Learned estimates of DFT results:

ML-HSE06+SOC gives GaAs0.5Sb0.5/In0.125Ga0.875As0.8125P0.1875 on GaAs0.6875Sb0.3125(001) (remark: this method failed a lab check) a CBO (second layer − the first layer) of -0.25 eV.
ML-r2SCAN predicts that IrMn/a-ZrO<sub>2</sub> (remark: a learned potential made the glass) has an unrelaxed work of adhesion of 2.41 J/m².
ML-r2SCAN gives crystalline TiWN<sub>2</sub>/a-SiO<sub>2</sub> (remark: a learned potential made the glass; this method failed a lab check) a metal gate effective work function of 3.58 eV.
ML-r2SCAN gives crystalline MoTiC<sub>2</sub>/a-Al<sub>2</sub>O<sub>3</sub>, interfacial oxygen 4.5 nm⁻² (remark: a learned potential made the glass) an unrelaxed work of adhesion of 2.30 J/m².
ML-PBEsol predicts that hexagonal Zr<sub>5</sub>Sb<sub>3</sub>O(10-10) surface (space group No. 193) has an electron work function of 4.13 eV.
ML-RPBE predicts that rhombohedral Pd<sub>3</sub>Ga<sub>2</sub>S<sub>2</sub>(0001) surface (space group No. 166) has a DFT-RPBE adsorption energy E<sub>ads</sub> of C of 4.00 eV.
ML-r²SCAN with HSE06 band edges predicts that AlP(110) covered by Y (remark: this method failed a lab check) has an n-type barrier height of 0.40 eV.
ML-r²SCAN+rVV10 with HSE06 band edges predicts that Ga<sub>2</sub>AsP(100) [zincblende (110)] with a TiAl(101) overlayer, fit 2 (remark: this method failed a lab check) has an n-type barrier height of 0.81 eV.
ML-r2SCAN gives N-terminated diamond(001) covered by CuAl an interface energy per unit area of 2.33 J/m².
ML-r²SCAN+rVV10 gives tetragonal Ca<sub>2</sub>AlSn<sub>4</sub> (space group No. 139) a plasma frequency of 5.49 eV.
ML-HSE06+SOC gives the junction between In<sub>0.1875</sub>Al<sub>0.4375</sub>Ga<sub>0.375</sub>As<sub>0.8125</sub>P<sub>0.1875</sub> and AlAsSb (37.5% Sb), (001) orientation, at the in-plane lattice constant of GaAs (remark: this method failed a lab check) a VBO (first layer − the second layer) of -0.42 eV.
ML-HSE06 gives triclinic MoPbO<sub>4</sub>(111) surface (space group No. 2) (from the bulk band edges) a VBM depth below vacuum of 7.13 eV.